Surrogate-model predictions

film of ZrW₂(110) (Fd-3m) on Ta₂AlC(0001) (P6₃/mmc) / surrogate r2SCAN+rVV10 / work of separation W_sep: 5 J/m^2
film of dirhodium phosphide (111) (Fm-3m) on barium selenide (100) (Fm-3m) / surrogate r2SCAN+rVV10 (remark: this method failed a lab check: work of separation) / work of separation W_sep: 1.1 J/m^2
film of aluminum nitride (10-10) (P6₃mc) on gadolinium niobate (110) (C2/c) / surrogate r2SCAN+rVV10 / work of separation W_sep: 1.9 J/m^2
Fm-3m NdSe(100) on P63/mmc V2AlC(10-10) / surrogate r2SCAN+rVV10 / work of separation W_sep: 1.4 J/m^2
film of titanium nitride (100) (Fm-3m) on LuNiSb(110) (F-43m) / surrogate r2SCAN+rVV10 (remark: this method failed a lab check: work of separation) / work of separation W_sep: 1.5 J/m^2
platinum(111)/zinc metatitanate (0001) / surrogate r2SCAN+rVV10 (remark: this method failed a lab check: a work of adhesion's change between two substrates) / work of separation W_sep: 1.2 J/m^2
film of lanthanum monotelluride (100) (Fm-3m) on lithium chloride (100) (Fm-3m) / surrogate r2SCAN+rVV10 (remark: this method failed a lab check: work of separation) / work of separation W_sep: 0.4 J/m^2
film of platinum manganese (110) (P4/mmm) on ZrW₂(110) (Fd-3m) / surrogate r2SCAN+rVV10 / work of separation W_sep: 4.4 J/m^2
I-4 Zr3Te(110) on F-43m AlP(100) / surrogate r2SCAN+rVV10 (remark: this method failed a lab check: work of separation) / work of separation W_sep: 3.5 J/m^2
film of NbGa₃(001) (I4/mmm) on ScAuSn(110) (F-43m) / surrogate r2SCAN+rVV10 (remark: this method failed a lab check: work of separation) / work of separation W_sep: 2.5 J/m^2
I-42d CuGaSe2(110) on F-43m LuNiSb(110) / surrogate r2SCAN+rVV10 / work of separation W_sep: 1.4 J/m^2
film of boron nitride (110) (F-43m) on BaO₂H₂(001) (P2₁/c) / surrogate r2SCAN+rVV10 / work of separation W_sep: 0.5 J/m^2